Compound & Symmetry & Method & Remark & Result \\
\hline
Al$_{3}$Cu$_{2}$Pr & #81 & ML-DFT (r2SCAN) & 4f moments left out & spin polarisation P(E$_F$) 2 % \\
trigonal MoRh$_5$ & P$\bar{3}$m1 & ML-DFT (r2SCAN) & - & DOS(E$_F$) 0.9 per eV per atom \\
Y2Ni3Ge2 & C2/m & ML-DFT (r2SCAN) & - & transverse contraction ratio 0.31 \\
cubic Ta$_3$Al$_{15}$VAu$_2$ & Fd$\bar{3}$m & ML-DFT (r2SCAN) & - & incompressibility K 134 GPa \\
rhombohedral YAlS$_3$ & R$\bar{3}$ & ML-DFT (r2SCAN) & - & density of states effective mass for electrons 3 m0 \\
pyrochlore lutetium stannate & - & ML-DFT (r2SCAN) & - & predicted min. direct gap (incl. SOC) 3.4 eV \\
ScLaH & Pnma & ML-DFT (r2SCAN) & - & visible transmittance T$_{vis}$ at a film thickness of 10 nm 30 % \\
Ba5Sb4 & Cmce & ML-r2SCAN+rVV10 and r2SCAN & - & infrared intensity I$_{IR}$ of the strongest IR-active phonon 381 km/mol \\
CaZn16Be15Se32 & I-4 & ML-HSEsol & - & predicted E$_g$^SOC 3.3 eV \\
rhombohedral Cs$_2$TlSc$_3$F$_{12}$ & R$\bar{3}$m & ML-r2SCAN shifted to the HSE06 gap & - & ν$_d$ 53 \\
rhombohedral Hf$_2$InC (hafnium indium carbide) & R$\bar{3}$m & ML-DFT (r2SCAN) & - & DOS(E$_F$) 0.24 per eV per atom \\
tetragonal Sn$_5$Hf$_4$ & I4/mmm & ML-DFT (r2SCAN) & - & C$_{33}$ 160 GPa \\
orthorhombic VCd$_3$InTe$_5$ & C222$_1$ & ML-r2SCAN+rVV10 & - & cohesion energy 2.8 eV atom⁻¹ \\
trigonal NaF (sodium fluoride) & P3$_2$21 & ML-DD-r2SCANH with spin-orbit coupling & - & offset of the lowest direct gap above the band gap computed with DD-r²SCANH 0.00 eV \\
orthorhombic Rb$_4$CaH$_6$ & Cmcm & ML-r2SCAN + SOC & - & conduction-band spin splitting 0 meV \\
orthorhombic BaSrZn$_4$Ga$_2$Pt$_2$ & Imm2 & ML-DFT (r2SCAN) & - & DOS(E$_F$) 0.44 per eV per atom \\